Task: estimate the ML-r2SCAN+rVV10 result for Sn₂Se₃ (space group C2/m, monoclinic).
Answer: volume per atom 27.9 Å³/atom

Task: estimate the ML-r2SCAN+rVV10 and r2SCAN result for Ag2MnSnSe4 (space group I-42m).
Answer: Fröhlich coupling constant α for holes 0.51

Task: estimate the ML-r²SCAN result for RbKGeF₆ (space group P312, trigonal).
Answer: effective mass of holes in the a–b plane 40 m0

Task: estimate the ML-r2SCAN shifted to the HSE06 gap result for Gd7TmGa8O24 (space group Cm).
Answer: ideal solar cell efficiency η (thickness L = 0.5 μm, direct absorption) 0.0 %

Q: What does ML-r²SCAN give for Sr₆In₃Ag₂Rh₄ (space group P2, monoclinic)?
A: The ε″ (interband, 0.5 eV) is 61.

Q: What does ML-r²SCAN give for Ga₂Ni₃TePd₄Se₅ (space group P6₃mc, hexagonal)?
A: The spin polarisation of the current is 10 %.

Q: What does ML-HSE06 give for Rb₄In₂Se₅ (space group P-1, triclinic)?
A: The optical reflectivity at photon energies below Eg is 0.112.

Q: What does ML-r²SCAN give for Pu3GeRu2W6O23 (space group P2/m)?
A: The maximum magnetic moment on an individual atom is 4.2 μB.

Task: estimate the ML-r²SCAN result for Ca10NiIr3O12 (space group Immm).
Answer: ε″ (interband, 0.5 eV) 3.25

Task: estimate the ML-r2SCAN shifted to the HSE06 gap result for Rb₂Zr₆O₁₃ (space group C2/m, monoclinic).
Answer: refractive index along the c axis at 589 nm 1.95

Q: What does ML-r²SCAN give for Zr(Se₂O₅)(SeO₄) (space group Cm, monoclinic)?
A: The universal anisotropy index A^U is 2.9.

Q: What does ML-r²SCAN give for NiMg2B (space group Pnma)?
A: The magnetic moment per atom is 0.000 μ_B/atom.